Surrogate-model predictions for possibly hypothetical materials (not calculations):

erbium indium sulfide (Er3InS6) [Cmc21] by ML-r2SCAN (remark: without LO-TO splitting) → highest Γ-point phonon frequency 363 cm⁻¹
nickel iridium oxide (Ni2IrO5) [Cc] by ML-r2SCAN+U (remark: without LO-TO splitting) → highest Γ-point phonon frequency 723 cm⁻¹
Na2PaO2(BO3) [Cmcm] by ML-r2SCAN+U (remark: without LO-TO splitting) → highest Γ-point phonon frequency 1325 cm⁻¹
calcium palladium silicide (CaPd2Si2) [I4/mmm] by ML-r2SCAN (remark: without LO-TO splitting) → highest Γ-point phonon frequency 373 cm⁻¹
CH5BN2S [P2/c] by ML-r2SCAN+rVV10 (remark: without LO-TO splitting) → highest Γ-point phonon frequency 3536 cm⁻¹
RaSrIn2Ga2O8 [P3] by ML-r2SCAN (remark: without LO-TO splitting) → highest Γ-point phonon frequency 765 cm⁻¹
Hf-Rh-Bi compound HfRhBi [F-43m] by ML-r2SCAN (remark: without LO-TO splitting) → highest Γ-point phonon frequency 178 cm⁻¹
barium scandium platinum oxide (BaSc2PtO5) [P4/mbm] by ML-r2SCAN (remark: without LO-TO splitting) → highest Γ-point phonon frequency 749 cm⁻¹
FeSn2SbO8 [P2] by ML-r2SCAN (remark: without LO-TO splitting) → highest Γ-point phonon frequency 755 cm⁻¹
RbPO2 [Fddd] by ML-r2SCAN+rVV10 (remark: without LO-TO splitting) → highest Γ-point phonon frequency 1067 cm⁻¹
BaMgSi2P4 [I-4] by ML-r2SCANh (remark: without LO-TO splitting) → highest Γ-point phonon frequency 495 cm⁻¹
Al6As4O15 [C2/c] by ML-r2SCAN (remark: without LO-TO splitting) → highest Γ-point phonon frequency 972 cm⁻¹
cobalt zirconium nitride (CoZrN2) [P2/m] by ML-r2SCAN (remark: without LO-TO splitting) → highest Γ-point phonon frequency 684 cm⁻¹
CuPt3CrS5 [P1] by ML-r2SCAN+rVV10 (remark: without LO-TO splitting) → highest Γ-point phonon frequency 421 cm⁻¹
Sr16Ge16O47S [I4/mmm] by ML-r2SCAN (remark: without LO-TO splitting) → highest Γ-point phonon frequency 810 cm⁻¹
Ta2VCu5Bi4Se12 [P21/c] by ML-r2SCAN+rVV10 (remark: without LO-TO splitting) → highest Γ-point phonon frequency 284 cm⁻¹
BaRaHf6Zr2O18 [P-1] by ML-r2SCANh (remark: without LO-TO splitting) → highest Γ-point phonon frequency 790 cm⁻¹
barium copper scandium selenide (BaCuScSe3) [Cmcm] by ML-r2SCAN (remark: without LO-TO splitting) → highest Γ-point phonon frequency 240 cm⁻¹
manganese indium carbide (Mn3InC) [Pm-3m] by ML-r2SCAN (remark: without LO-TO splitting) → highest Γ-point phonon frequency 584 cm⁻¹
aluminum tantalum oxide (AlTaO4) [P21/c] by ML-r2SCAN (remark: without LO-TO splitting) → highest Γ-point phonon frequency 896 cm⁻¹
BaSc2(MoO3)4 [P-1] by ML-r2SCANh (remark: without LO-TO splitting) → highest Γ-point phonon frequency 753 cm⁻¹
magnesium copper rhodium sulfide (MgCuRhS3) [P21] by ML-r2SCAN (remark: without LO-TO splitting) → highest Γ-point phonon frequency 392 cm⁻¹
iron sulfide (FeS2) [Pa-3] by ML-r2SCAN (remark: without LO-TO splitting) → highest Γ-point phonon frequency 463 cm⁻¹
calcium lanthanum iridium oxide (CaLa7Ir12O38) [I23] by ML-r2SCAN (remark: without LO-TO splitting) → highest Γ-point phonon frequency 707 cm⁻¹